# Machine-learning estimates (not first-principles results)

Crystal; Functional; Remark; ΦBn [eV]
Sb2TeSe2(0001) [R3m] with a ScPt(110) [Pm-3m] overlayer; ML-r²SCAN+rVV10 with HSE06 band edges; this method failed a lab check; -0.24
P6/mmm BaAg5(11-21) on R-3m BaGeF6(11-20); ML-r²SCAN+rVV10 with HSE06 band edges; this method failed a lab check; 1.28
As2Te3(001) [C2/m] with a SrPd2(111) [Fd-3m] overlayer; ML-r²SCAN+rVV10 with HSE06 band edges; this method failed a lab check; 0.16
P213 CoSi(100) on P-62m CaAgP(10-10); ML-r²SCAN+rVV10 with HSE06 band edges; this method failed a lab check; 0.11
CaCl2(100) [Pnnm] with a Dy(0001) [P63/mmc] overlayer, coincidence cell 4; ML-r²SCAN+rVV10 with HSE06 band edges; "this method failed a lab check; 4f levels left out"; 1.76
P63/mmc PtSb(10-11) on F-43m InAs(110), fit 2; ML-r²SCAN+rVV10 with HSE06 band edges; this method failed a lab check; -0.27
CdF2(110) [Fm-3m] with a CoSi(110) [P213] overlayer, coincidence cell 2; ML-r²SCAN+rVV10 with HSE06 band edges; this method failed a lab check; 0.30
BaTiO3(100) [P4mm] with a NiSb2(110) [Pnnm] overlayer; ML-r²SCAN+rVV10 with HSE06 band edges; this method failed a lab check; 0.29
Bi2Te2Se(0001) [R-3m] with an YB12(110) [Fm-3m] overlayer, coincidence cell 2; ML-r²SCAN+rVV10 with HSE06 band edges; this method failed a lab check; -0.64
BaO(100) [Fm-3m] with an ErSb(100) [Fm-3m] overlayer; ML-r²SCAN+rVV10 with HSE06 band edges; "this method failed a lab check; 4f levels left out"; 0.24
KAuO2(011) [Pmmm] with a Tm(0001) [P63/mmc] overlayer; ML-r²SCAN+rVV10 with HSE06 band edges; "this method failed a lab check; 4f levels left out"; 0.91
Pnma Cr3C2(001) on P-3m1 CaCd2As2(0001); ML-r²SCAN+rVV10 with HSE06 band edges; this method failed a lab check; 0.22
Bi2TeO6(110) [Cmce] with a Pd3B(001) [Pnma] overlayer; ML-r²SCAN+rVV10 with HSE06 band edges; this method failed a lab check; 0.26
ScAl3N4(010) [Cm] [wurtzite (11-20)] with a PtGe(011) [Pnma] overlayer; ML-r²SCAN+rVV10 with HSE06 band edges; this method failed a lab check; 2.48
Th3N4(0001) [R-3m] with a CuS2(110) [Pa-3] overlayer; ML-r²SCAN+rVV10 with HSE06 band edges; this method failed a lab check; 1.91
Gd2O3(110) [Ia-3] with a Ti(10-10) [P63/mmc] overlayer; ML-r²SCAN+rVV10 with HSE06 band edges; "this method failed a lab check; 4f levels left out"; 0.95
ScAlO3(100) [Pnma] with a TiN(100) [Fm-3m] overlayer; ML-r²SCAN+rVV10 with HSE06 band edges; this method failed a lab check; 1.90
AlGaN2(100) [Pmc21] [wurtzite (11-20)] with a RhSi(111) [P213] overlayer; ML-r²SCAN+rVV10 with HSE06 band edges; this method failed a lab check; 1.93
CeO2(111) [Fm-3m] with a NbN(100) [Fm-3m] overlayer; ML-r²SCAN+rVV10 with HSE06 band edges; this method failed a lab check; 0.76
SrO2(001) [I4/mmm] with a TiGe2(001) [Fddd] overlayer; ML-r²SCAN+rVV10 with HSE06 band edges; this method failed a lab check; 3.00
Im-3m Mo(110) on Pmc21 AlInN2(010) [wurtzite (10-10)]; ML-r²SCAN+rVV10 with HSE06 band edges; this method failed a lab check; 0.40
HfO2(001) [P42/nmc] with a BaPd(010) [Cmcm] overlayer; ML-r²SCAN+rVV10 with HSE06 band edges; this method failed a lab check; 0.97
V2MoO8(010) [Cmm2] with a TaS2(0001) [P63/mmc] overlayer; ML-r²SCAN+rVV10 with HSE06 band edges; this method failed a lab check; 0.40
BeO2H2(001) [P212121] with a Pd(100) [Fm-3m] overlayer; ML-r²SCAN+rVV10 with HSE06 band edges; this method failed a lab check; 3.09